Machine-learning estimates for known or invented materials (not first-principles results)

Formula & Space group & Theory & Young's modulus [GPa] \\
\hline
LaZnGa2In & I-4m2 & ML-r2SCAN & 100 \\
Ra$_6$Pb$_{10}$Zr$_5$O$_{16}$S$_{10}$ & I4/mmm & ML-r2SCAN & 94 \\
ScNi$_2$SnAs & P4/nmm & ML-r2SCAN & 97 \\
Pd$_3$Te$_4$ & C2/m & ML-r2SCAN+rVV10 & 65 \\
LaScCo$_2$Ge$_2$ & P$\bar{3}$m1 & ML-r2SCAN & 147 \\
Sc2Al2Co4B6C3 & C2 & ML-r2SCAN+rVV10 & 312 \\
KSeO$_3$F & P$\bar{3}$m1 & ML-r2SCAN & 22.8 \\
AlZn$_6$Pd$_{10}$ & Pmmm & ML-r2SCAN & 151 \\